# Estimates from a network trained on simulations for possibly hypothetical materials

We ran ML-r2SCAN on Cr3Cu/amorphous ZrO2 (remark: a learned potential made the glass; this method failed a lab check) and found that its Φ_m,eff is 4.07 eV.
We ran ML-r2SCAN with HSE06 band edges on diamond(110) with a TiAl3 overlayer (remark: this method failed a lab check) and found that its Φ_Bn is 4.37 eV.
When amorphous Ge17Si27Ga16Te40 is calculated with ML-r2SCAN with HSE06's shift (remark: a learned potential made the glass; this method failed a lab check), the predicted E_g (Tauc) is 0.75 eV.
When Mg4Ta2WO12 [R-3] is calculated with ML-r2SCAN (remark: without LO-TO splitting), the ω_max(Γ) is 885 1/cm.
We ran ML-r2SCAN+rVV10 on P-1 HfZrO4(001) [baddeleyite (001)] on I-4 InPS4(100) (remark: this method failed a lab check) and found that its W_sep is 0.61 J/m².
When SrP2O6 [P21/c] is calculated with ML-r2SCAN, the hole effective mass m_p* is 11.9 m_e.
When a-SiO2/(Gd,Sc)O_x/a-HfO2 (interlayer with Gd:Sc = 50:50 and 10.9×10¹⁴ cations cm⁻²) is calculated with ML-r2SCAN (remark: a learned potential made the glass; this method failed a lab check; the HfO2 is largely crystalline), the gate threshold voltage shift is -0.297 V.
We ran ML-r2SCAN+rVV10 on a cubic C(111)/rhombohedral MgCN2(01-12) junction (remark: this method failed a lab check) and found that its W_sep is 1.81 J/m².
When the (010) surface of Na2VO3 [Pc] is calculated with ML-r2SCAN, the valence band maximum below the vacuum level is 2.31 eV.
When Fm-3m Cs2GeF6(111) on R-3c Al2O3(01-12) is calculated with ML-r2SCAN+rVV10 with HSE06 band edges, the valence-band offset (Cs2GeF6 minus Al2O3) is -3.46 eV.
We ran ML-r2SCAN on Tb6Bi2Mo2O17 [Pm] (remark: without LO-TO splitting) and found that its ω_max(Γ) is 800 1/cm.
We ran ML-r2SCAN+rVV10 on amorphous Ti16.1Ge12.2Ba7.5O64.2 (remark: a learned potential made the glass) and found that its density ρ is 4.36 g/cm3.
We ran ML-r2SCAN+rVV10 with HSE06 band edges on cubic BaF2(110) covered by B1 HoAs(100), lattice match 2 (remark: this method failed a lab check; 4f levels left out) and found that its Φ_Bn is 1.92 eV.
When the (11-2) surface of Sc2O2S [C2/m] (from the bulk band edges) is calculated with ML-r2SCAN, the valence band maximum below the vacuum level is 5.78 eV.
We ran ML-r2SCAN with HSE06 band edges on Nd on Ca's site in MgCa4O5 [C2/m] (remark: further charges may be stable; 4f levels left out) and found that its E(0/-) - E_VBM is 5.40 eV.
When β-Ga2O3(100) with a RhPb overlayer is calculated with ML-r2SCAN with HSE06 band edges (remark: this method failed a lab check), the Φ_Bn is 0.41 eV.